ML-estimated highest phonon frequency of Ca3Mg6Mo3C2N14 is 1711 cm-1 at RT.
ML-estimated highest phonon frequency of Rb3NdB2O6 is 1091 cm-1 at RT.